{"formula": "Sc₂Ta₄Mn₄C₅S₂", "sg": "P4/mmm, no. 123", "xc": "ML-DFT-r2SCAN", "minimum plasma frequency [eV]": 0.9}
{"formula": "LaScGa₂", "sg": "P4/mmm, no. 123", "xc": "ML-DFT-r2SCAN", "minimum plasma frequency [eV]": 3.4}
{"formula": "Mn₆Ga₂C", "sg": "P4/mmm, no. 123", "xc": "ML-DFT-r2SCAN", "minimum plasma frequency [eV]": 3.0}
{"formula": "ScAu₂Ga", "sg": "P6₃/mmc, no. 194", "xc": "ML-DFT-r2SCAN", "minimum plasma frequency [eV]": 3.4}
{"formula": "CaFeCoP₂", "sg": "I4̄m2, no. 119", "xc": "ML-DFT-r2SCAN", "minimum plasma frequency [eV]": 3.3}
{"formula": "Sc₈Os₂Y", "sg": "Imm2, no. 44", "xc": "ML-DFT-r2SCAN", "minimum plasma frequency [eV]": 1.3}
{"formula": "Mg₂Au₃Al", "sg": "Cmmm, no. 65", "xc": "ML-DFT-r2SCAN", "minimum plasma frequency [eV]": 7.2}
{"formula": "HfZr2Zn2", "sg": "P4/mbm", "xc": "ML-DFT-r2SCAN", "minimum plasma frequency [eV]": 2.6}
{"formula": "Si₃AsPt₂₀", "sg": "I4₁/acd, no. 142", "xc": "ML-DFT-r2SCAN", "minimum plasma frequency [eV]": 2.7}
{"formula": "Al₂Ir₃Ge", "sg": "P321, no. 150", "xc": "ML-DFT-r2SCAN", "minimum plasma frequency [eV]": 2.5}
{"formula": "YCrAs₂P₄Ir₅", "sg": "P2/m, no. 10", "xc": "ML-DFT-r2SCAN", "minimum plasma frequency [eV]": 1.5}
{"formula": "Ba₃Sr₃In₁₄Ru₃", "sg": "Pnma, no. 62", "xc": "ML-DFT-r2SCAN", "minimum plasma frequency [eV]": 1.2}
{"formula": "YSr₂Ca", "sg": "Pmm2, no. 25", "xc": "ML-DFT-r2SCAN", "minimum plasma frequency [eV]": 1.3}
{"formula": "Y₂MgC", "sg": "R3̄m, no. 166", "xc": "ML-DFT-r2SCAN", "minimum plasma frequency [eV]": 1.5}
{"formula": "CaCo₃P₂", "sg": "C2/m, no. 12", "xc": "ML-DFT-r2SCAN", "minimum plasma frequency [eV]": 1.4}
{"formula": "SrSc₂AlN", "sg": "R3m, no. 160", "xc": "ML-r2SCAN+rVV10", "minimum plasma frequency [eV]": 0.7}
{"formula": "TiNbSi₂Sb₂", "sg": "P4mm, no. 99", "xc": "ML-DFT-r2SCAN", "minimum plasma frequency [eV]": 1.9}
{"formula": "Li14Ti21Mn3Ag2Mo8", "sg": "P-3m1", "xc": "ML-DFT-r2SCAN", "minimum plasma frequency [eV]": 1.2}
{"formula": "Zr2NbFe9", "sg": "R-3m", "xc": "ML-DFT-r2SCAN", "minimum plasma frequency [eV]": 2.6}
{"formula": "MgFe₃B₂", "sg": "P6₄22, no. 181", "xc": "ML-DFT-r2SCAN", "minimum plasma frequency [eV]": 1.6}
{"formula": "CaLaTb₆", "sg": "P6̄m2, no. 187", "xc": "ML-DFT-r2SCAN", "minimum plasma frequency [eV]": 1.7}
{"formula": "Mo₆CrRe₂C₉", "sg": "P6̄2m, no. 189", "xc": "ML-DFT-r2SCAN", "minimum plasma frequency [eV]": 2.5}
{"formula": "Sr₂Pt₃CuSi₄", "sg": "P4̄m2, no. 115", "xc": "ML-DFT-r2SCAN", "minimum plasma frequency [eV]": 3.2}
{"formula": "Ba14Ca3La28Pt3", "sg": "C2/m", "xc": "ML-DFT-r2SCAN", "minimum plasma frequency [eV]": 1.1}
{"formula": "V₃Mn₃As₂", "sg": "R32, no. 155", "xc": "ML-DFT-r2SCAN", "minimum plasma frequency [eV]": 2.7}
{"formula": "MgAl₅", "sg": "Cmmm, no. 65", "xc": "ML-DFT-r2SCAN", "minimum plasma frequency [eV]": 9.1}
{"formula": "Sr6Ag2Zn", "sg": "Fmmm", "xc": "ML-DFT-r2SCAN", "minimum plasma frequency [eV]": 3.3}
{"formula": "Ti3Ni4Rh4", "sg": "Immm", "xc": "ML-DFT-r2SCAN", "minimum plasma frequency [eV]": 2.6}
{"formula": "HfPt₅In₄", "sg": "P4/mmm, no. 123", "xc": "ML-DFT-r2SCAN", "minimum plasma frequency [eV]": 4.3}
{"formula": "Y₆HfTh₂In₃Ir₄", "sg": "P2₁/m, no. 11", "xc": "ML-DFT-r2SCAN", "minimum plasma frequency [eV]": 1.8}
{"formula": "Sc3GaCo2In3", "sg": "P-62m", "xc": "ML-DFT-r2SCAN", "minimum plasma frequency [eV]": 2.0}
{"formula": "BaNiZrSi", "sg": "P3̄m1, no. 164", "xc": "ML-DFT-r2SCAN", "minimum plasma frequency [eV]": 1.1}